Surrogate-model predictions

surrogate r2SCAN+rVV10 gives cubic BaTe(100) covered by hexagonal Pt₂Ge(10-11) (remark: this method failed a lab check: work of separation) a separation work of 1.15 J/m^2.
surrogate r2SCAN+rVV10 predicts that P-62m Pt2Ge(10-11) on C2/m NbAs2(20-1) has a separation work of 2.31 J/m^2.
surrogate r2SCAN+rVV10 gives P4/nmm BiOF(001) on Cmcm Ta3N5(110) a separation work of 0.93 J/m^2.
surrogate r2SCAN+rVV10 predicts that Fd-3m LaPt2(110) on Pm-3m AuZn(100) has a separation work of 2.83 J/m^2.
surrogate r2SCAN+rVV10 predicts that trigonal CaMg₂Sb₂(10-11) covered by hexagonal BeO(11-20) has a separation work of 0.38 J/m^2.
surrogate r2SCAN+rVV10 predicts that tetragonal BaSe₃(100) covered by trigonal BaMg₂P₂(0001) has a separation work of 1.09 J/m^2.
surrogate r2SCAN+rVV10 predicts that orthorhombic ScGe(111) covered by L12 VRh₃(100) has a separation work of 3.86 J/m^2.
surrogate r2SCAN+rVV10 predicts that orthorhombic YCuS₂(100) covered by tetragonal WB(001) (remark: this method failed a lab check: work of separation) has a separation work of 1.23 J/m^2.